Estimates, from a fitted model

compound | ML-estimated band gap [electron volts]
CdS0.4Se1.6: 1.70
HfTeSe: 0.47
CuFLi0.99STl0.01: 1.77
Cs2Te0.5Sn0.5Br6 (No. 225): 2.34
BrMo0.04OSb0.96: 2.38
zinc molybdenum sulfide (Zn2MoS5): 2.19
indium gallium arsenide (In0.06Ga0.94As): 1.32
rubidium copper titanium oxide (Rb1.54Cu0.9Ti7.1O16): 2.30
Fe0.8B1.2O3 (P3121): 2.48
manganese iron oxide (Mn5Fe3O20): 1.12
La3CrPb2I2O7: 2.27
Nd2GeI2 (No. 166): 0.41
Tl0.8In0.82Ge0.18Se2: 1.83
KCu2BCl2O3: 2.96
NaTaS2O7: 4.24
Sr2CaY3LaTe9: 1.49